These calculated values have been blurred a little, so none is exact

Q: What does approximate HSE06 give for Ti substituting for Hf with the H interstitial as its nearest neighbour in polar orthorhombic HfO2?
A: The transition level for +2/+1 relative to the VBM is 0.32 eV.